Output of a DFT surrogate (not calculations).

## Pt2SnSb in #187
ML-DFT (r2SCAN) results
bulk modulus B: 142 GPa